Surrogate-model predictions

4H-SiC, Mn substituting Si and migrating via a Si vacancy in the -3 charge state by ML-estimated r2SCAN → kinetic barrier to long-range diffusion 3.55 eV